Note: every value here is a machine-learned estimate of the named method's result; none was calculated or measured. Some random noise has been added.

Next is As occupying one Si site at the junction of LaGe and Si(111) (remark: an idealized interface), where estimated r2SCAN puts the best-site segregation energy at -1.21 eV.
The estimated r2SCAN number for the interfacial segregation energy of substitutional In on the Si site at the boundary between Si(001) and a film of Nb3Rh (remark: an idealized interface) is -1.3 eV.
In this work, the interfacial segregation energy for Ge occupying one Si site at the buried interface of amorphous HfSiO4-covered Si(001) (remark: an idealized interface; a learned potential made the glass) at the estimated r2SCAN level is 0.04 eV.
Method: estimated r2SCAN; property: segregation energy per dopant atom; structure: the S-on-Ge substitution at the plane of contact between Mo2N and Ge(001) (remark: an idealized interface); value: about -2.2 eV.
Result for a substitutional C atom at the interface of NbIr on Si(001) (remark: an idealized interface), estimated r2SCAN level, segregation energy per dopant atom: about -1.5 eV.
With estimated r2SCAN, the segregation energy per atom (most stable interface position minus a position inside the semiconductor) for the N-on-Si substitution where NbB2 meets Si(110) (remark: an idealized interface) is -2.6 eV.
For Zn substituting for Ge at the interface of Ni2Si on Ge(110) (remark: an idealized interface), estimated r2SCAN gives the interface segregation energy (lowest-energy interface site minus semiconductor bulk site) as -0.76 eV.
System: a single N interstitial at an interface site in the amorphous HfTiO4/Si(001) stack (remark: an idealized interface; a learned potential made the glass); functional: estimated r2SCAN; best-site segregation energy: -1.27 eV.
The estimated r2SCAN data give the dopant segregation energy for W at an interstitial site where V3B2 (relaxed from COD 1510850) meets Si(111) (remark: an idealized interface) as -3.1 eV.
Estimated r2SCAN puts the minimum segregation energy (interface minus semiconductor interior, at the most favourable site) for an extra Ag atom between lattice sites at the Si(110) face beneath a layer of ZrGa (remark: an idealized interface) at -2.0 eV.
The estimated r2SCAN dopant segregation energy for the Cl interstitial at the amorphous Sc0.8Y0.2O1.5/Si(001) interface (remark: an idealized interface; a learned potential made the glass) is -5.51 eV.
Property: best-site segregation energy; system: one Ti atom in an interstitial position at the plane of contact between ErBi and Si(110) (remark: an idealized interface); estimated r2SCAN value: -1.63 eV.
